Values estimated by a neural network for real and hypothetical materials (not simulated directly):

1. crystalline MoY on amorphous HfSiO4 with 7 O/nm² between them: ML-DFT-r2SCAN (remark: a learned potential made the glass) unrelaxed work of adhesion 2.47 J m-2
2. crystalline Co3Ti deposited on amorphous ZrO2, with 7 interfacial O atoms per nm²: ML-DFT-r2SCAN (remark: a learned potential made the glass) unrelaxed work of adhesion 3.68 J m-2